Neural-network predictions for materials that may not exist (not calculations)

Calculations on orthorhombic Co2 Ta2 Ti1 (space group Cmcm) with ML-r2SCAN meta-GGA yield a reflectivity (633 nm) of 54.4 %.
Calculations on Fe2Co2Rh (space group P4/mbm) with ML-r2SCAN meta-GGA yield a reflectivity (633 nm) of 59.7 %.
With ML-r2SCAN meta-GGA, we obtain for LaHfSc6As3P5 (space group P2/m) a reflectivity (633 nm) of 39.6 %.
Calculations on cubic Nb2 Rh5 Sb2 Sn3 Ta18 (space group Pm-3) with ML-r2SCAN meta-GGA yield a reflectivity (633 nm) of 60.3 %.
Calculations on orthorhombic Ag2 Co1 Ni3 (space group Cmmm) with ML-r2SCAN meta-GGA yield a reflectivity (633 nm) of 68.1 %.
With ML-r2SCAN meta-GGA, we obtain for trigonal Ag1 Ga2 (space group P-3m1) a reflectivity (633 nm) of 78.7 %.
With ML-r2SCAN meta-GGA, we obtain for tetragonal Ba1 Rh2 Sb1 Zn1 (space group I-4m2) a reflectivity (633 nm) of 53.4 %.
Calculations on monoclinic Ca2 Cu1 Ga1 (space group C2/m) with ML-r2SCAN meta-GGA yield a reflectivity (633 nm) of 65.4 %.
With ML-r2SCAN meta-GGA, we obtain for tetragonal Ga10 Hf3 Pt2 Rh3 Ru2 (space group P-4) a reflectivity (633 nm) of 50.7 %.
Calculations on rhombohedral Rh5 Sn12 Y2 (space group R-3m) with ML-r2SCAN meta-GGA yield a reflectivity (633 nm) of 56.6 %.
With ML-r2SCAN meta-GGA, we obtain for monoclinic Ca3 Ge3 Pd2 (space group C2/m) a reflectivity (633 nm) of 54.3 %.
With ML-r²SCAN+rVV10, we obtain for tetragonal Bi2 Ge1 Mg1 (space group P4/nmm) a reflectivity (633 nm) of 67.9 %.
Calculations on orthorhombic Ca4 Mn3 Ta1 (space group Pmmm) with ML-r2SCAN meta-GGA yield a reflectivity (633 nm) of 54.3 %.
With ML-r2SCAN meta-GGA, we obtain for trigonal Au4 In3 Y2 (space group P-3m1) a reflectivity (633 nm) of 74.4 %.
With ML-r2SCAN meta-GGA, we obtain for tetragonal Co24 Mo3 Pd6 Ru1 Sc2 (space group P4/mmm) a reflectivity (633 nm) of 63.7 %.
With ML-r2SCAN meta-GGA, we obtain for orthorhombic Ir1 La6 Mo1 (space group Amm2) a reflectivity (633 nm) of 61.4 %.
With ML-r2SCAN meta-GGA, we obtain for Pd8PbRh4 (space group C2/m) a reflectivity (633 nm) of 71.5 %.
Calculations on rhombohedral Ca4 Ga7 Ge1 Rh8 Sc7 (space group R3) with ML-r2SCAN meta-GGA yield a reflectivity (633 nm) of 48.4 %.
Calculations on tetragonal Pd2 Sb2 Y1 (space group P4/nmm) with ML-r2SCAN meta-GGA yield a reflectivity (633 nm) of 52.1 %.
With ML-r2SCAN meta-GGA, we obtain for Cr4TiMo5 (space group P4/mmm) a reflectivity (633 nm) of 60.7 %.
Calculations on YScInP2Se (space group P-3m1) with ML-r2SCAN meta-GGA yield a reflectivity (633 nm) of 29.4 %.
With ML-r2SCAN meta-GGA, we obtain for tetragonal Cr1 Hf6 Mn3 Rh4 Zr2 (space group P4/mmm) a reflectivity (633 nm) of 53.4 %.
With ML-r2SCAN meta-GGA, we obtain for trigonal Ca6 Ir3 Pt15 Sb12 Zn2 (space group P3m1) a reflectivity (633 nm) of 51.0 %.
Calculations on tetragonal As4 Cu3 Mg1 Sr2 (space group P-4m2) with ML-r2SCAN meta-GGA yield a reflectivity (633 nm) of 30.0 %.